Estimates, from a fitted model

For each compound: ML-estimated fundamental gap [eV]; ML-estimated bulk modulus B [GPa]
CoBe4B2H2S9 is 2.82, 54
ZrP2Se7 is 1.53, 17.3
Co2Ca2Ba4SbP5 is 0.61, 47.1
AlAg3As2 is 0.46, 77
Te5Co2S13 is 1.54, 21.7
Zn0.99Cu0.01O is 3.25, 141
Al6K2Si3Te14 is 1.99, 19.9
Zn2ZrP2Se7 is 1.60, 32.2
CBrCl5 is 3.18, 7.1
InTlO3 is 2.07, 167
Sn0.25Ge0.75Se is 0.99, 35.2
Dy0.42Sm1.58MoO5 is 1.06, 148
CsSiAsS5 is 2.72, 16.0
TaAgV2S10 is 0.96, 35.1
BaAg2Si0.95Ge0.05Se3S is 1.93, 42.7
Ca0.6SeSn0.4 is 1.43, 47.0
CdSi0.9Sn0.1P2 (I-42d, no. 122) is 2.15, 85
HfK2F4I2 is 3.84, 21.4
C0.3N0.7 is 3.89, 12.0
SrTa2Bi2S0.27O8.73 is 3.78, 88
BiKSO3 is 2.96, 33.3
Eu3Ti2Si3O12 is 1.84, 125
Cd4SeO3 is 1.57, 100
Y0.08Sm1.92Zr2O7 is 4.79, 168